A fitted model's guesses (not first-principles results).

ML-r2SCAN predicts that a (0 1 0)-oriented surface of Fr3K6Sb2Os2 (#70) has a surface energy of 0.1 J/m².
ML-HSE06 with spin–orbit coupling predicts that the junction between In0.75Ga0.25As and MgS0.625Se0.1875Te0.1875 on a (001) InP0.9375Sb0.0625 substrate (remark: this method failed a lab check) has an electron barrier from the first layer into the second of 1.3 eV.
ML-r2SCAN, quasi-harmonic to first order predicts that ScTi3N4 (#65) has a mean linear thermal expansion at 300 K by r2SCAN of 7 10⁻⁶/K.
ML-r2SCAN, quasi-harmonic to first order gives Y11Mg9Pd4 (#65) a mean linear thermal expansion at 300 K by r2SCAN of 13 10⁻⁶/K.